Rough figures, taken from calculations and perturbed at random

compound  symmetry  case  theory  remark  result
alpha-quartz GeO2  #152  F_O-V_O associate  approximate HSE06  F_O–v_O(+3) may not be converged  (3+/+) CTL above the VBM 2.44 eV
α-quartz SiO2  -  N_O-H_i associate  approximate HSE06  -  (+/0) CTL above the VBM 1.06 eV
sapphire (Al2O3)  -  V_O center  approximate HSE06  -  (0/2-) CTL above the VBM 7.84 eV
InGaZnO4  #10  Al_Ga-Li_Zn associate, atomically ordered alloy  approximate HSE06  -  (0/-) CTL above the VBM 0.41 eV
3C-SiC  -  N_C-O_C associate  approximate HSE06  -  (3+/2+) CTL above the VBM 1.7 eV
w-AlN  -  Hf_Al-O_N associate  approximate HSE06  -  (2+/+) CTL above the VBM 4.37 eV
ordered Hf0.5Zr0.5O2  #7  La_Hf-Y_Hf associate, atomically ordered alloy  approximate HSE06  -  (0/2-) CTL above the VBM 0.91 eV
beta-Ga2O3  C2/m  interstitial O next to interstitial O  approximate HSE06  O_i–O_i(-4) may not be converged  (2-/4-) CTL above the VBM 3.56 eV
bixbyite In2O3  Ia-3  Zn on In's site next to a vacancy of In  approximate HSE06  the host may rearrange around Zn_In–v_In(+1); the host may rearrange around Zn_In–v_In(0)  (+/0) CTL above the VBM 0.44 eV
Si-I  -  Al_Si-C_i associate  approximate HSE06  Al_Si–C_i(+1) can rearrange into a lower defect; Al_Si–C_i can rearrange into a lower defect  (+/0) CTL above the VBM 0.76 eV
monoclinic HfO2  #14  Ti_Hf-V_O associate  approximate HSE06  -  (0/-) CTL above the VBM 4.95 eV
A-type La2O3  -  C_La center  approximate HSE06  a lower state of C_La(+2) may be missing; C_La can rearrange into a lower defect  (2+/+) CTL above the VBM 0.66 eV